Estimated by a model fitted to DFT

A complex of an Y dopant on a Hf site and the Hf vacancy in HfO2 [Pca21] was studied in ML-estimated HSE (remark: shallow levels aren't counted), where its transition level above valence band (-2/-3) equals 2.01 eV.
A complex of an As dopant on a Si site and a Cl dopant on a Si site in 4H-SiC was studied in surrogate HSE (remark: shallow levels aren't counted), where its transition level above valence band (-1/-2) equals 3.14 eV.
A complex of a B dopant on an Al site and a Sr dopant on an Al site in α-Al2O3 was studied in estimated HSE (remark: shallow levels aren't counted), where its transition level above valence band (+1/0) equals 0.95 eV.